All values below are estimates from a machine-learned model of what the named method would give, not calculations or measurements. Some random noise has been added.

ML-estimated r²SCAN | the Pb (001)/TiO2-ended SrTiO₃ (001) stack with Si at an areal density of 5.8 nm^-2 between the layers (remark: not checked against measurements) | work of separation (relaxed separated slabs minus the joined interface, per unit area, with the impurity on its preferred side) | 0.55 J/m2
In this work, the relaxed separation energy per unit area for Ag (111) on B-ended TiB₂ (0001) with H at 1.14 monolayer coverage where the two meet (remark: not checked against measurements) at the ML-estimated r²SCAN level is 0.27 J/m2.
Within the ML-estimated r²SCAN approximation, the relaxed separation work for Ag (111) on Si-ended V₃Si (111) with 13.2 atoms of S per square nanometre where the two meet (remark: not checked against measurements) takes the value 0.5 J/m2.
The predicted interfacial work of separation (both surfaces relaxed, impurity retained by the one that binds it more strongly) for the Ir (111)/La₂O₃ (0001) interface with S impurities at 1.3e15 cm⁻² (remark: not checked against measurements), using ML-estimated r²SCAN, is about 0.2 J/m2.
ML-estimated r2SCAN+rVV10 predicts the interfacial work of separation (both surfaces relaxed, impurity retained by the one that binds it more strongly) for an interface holding S at a coverage of 0.43 ML between Co (0001) and N-ended MoN (112̄0) (remark: this method has passed no lab check, and failed one on pairs that react) to be 0.47 J/m2.
Turning to an overlayer of Al (111) on B-ended ZrB₂ (0001) with 9.9e14 O atoms per square centimetre at the buried interface (remark: this method has passed no lab check, and failed one on pairs that react), the ML-estimated r2SCAN+rVV10 separation energy per unit area (after relaxation, impurity kept on the side that minimizes the energy) amounts to about 3.14 J/m2.
[ML-estimated r²SCAN] The relaxed interfacial work of separation for the interface between Ag (111) and NiSi₂ (111) containing a sheet density of 1.2e15 O atoms per cm² (remark: not checked against measurements) is about 0.1 J/m2.
The ML-estimated r²SCAN result for the interfacial work of separation of the Ag (001)/tungsten carbide-structured TaN (101̄0) junction incorporating Ti at a dose of 6.5e14 cm^-2 (remark: not checked against measurements) is 2.14 J/m2.
